Q: What does an ML model of a learned potential give for amorphous Ge38Ga5Se57?
A: The density is 4.55 g/cm^3.

Q: What does ML-r2SCAN with HSE06 band edges give for ZnS(001) contacted by ScSb (remark: this method failed a lab check)?
A: The electron injection barrier is 0.96 eV.

Task: estimate the ML-r2SCAN+D3 result for a-Se-Te-Ga (22 at.% Te and 9 at.% Ga, balance Se) (remark: a learned potential made the glass).
Answer: energy of formation (E_form) -0.06 eV per atom

Task: estimate the ML-r2SCAN+rVV10 result for BaO(110) covered by Zn(0001) (remark: this method failed a lab check).
Answer: work of separation W_sep 1.16 J m-2

Q: What does ML-r2SCAN+rVV10 with HSE06 band edges give for BaS(100) on top of MnTe(10-10)?
A: The band offset VBM(film) − VBM(substrate) is -0.05 eV.

Task: estimate the ML-HSE result for C₁₁H₁₁NO₃ (P-1).
Answer: estimated bandgap energy 3.44 eV

Q: What does ML-r²SCAN give for Sr₂Rh₃AgSi₄ (P-6m2)?
A: The formation energy is -0.67 eV per atom.

Task: estimate the ML-r²SCAN result for amorphous silicon yttrium titanium magnesium oxide (Y/(Si+Y+Ti+Mg) = 0.15, Ti/(Si+Y+Ti+Mg) = 0.09, Mg/(Si+Y+Ti+Mg) = 0.05) (remark: a learned potential made the glass).
Answer: energy of formation (E_form) -3.06 eV per atom

Task: estimate the ML-r2SCAN with HSE06 band edges result for EuSi2 on Ga2AsP(110) (remark: this method failed a lab check).
Answer: electron injection barrier 1.09 eV

Task: estimate the ML-r²SCAN result for Zn₂ZrTiN₄ (Pc).
Answer: shear modulus 67 GPa

Q: What does ML-r²SCAN give for AlN(0001) contacted by Os?
A: The interface energy E_int is 3.50 J m-2.

Task: estimate the ML-r²SCAN result for the (103) surface plane of RuTaIn₄ (P4/mmm).
Answer: γ_surf 1.02 J m-2